## glassy Se72Si23Ge5
ML-r²SCAN+rVV10 results
remark: a learned potential made the glass
average bond length d_avg: 2.31 Å